Formula & Symmetry & Case & Theory & Result \\
\hline
tetragonal YVCo$_3$(001) slab & I-4m2 & - & ML-RPBE & adsorption energy of atomic oxygen at the GGA-RPBE level -1.9 eV \\
Ta9Pt2C8 & I4/mmm & (110) surface & ML-RPBE & adsorption energy of atomic hydrogen at the GGA-RPBE level -0.3 eV \\